A fitted model's guesses for materials that may not exist

| Compound | Symmetry | Theory | Electronic DOS g(EF) [per eV per atom] |
|---|---|---|---|
| V6ZrPd | Pm-3 | ML-r2SCAN meta-GGA | 1.07 |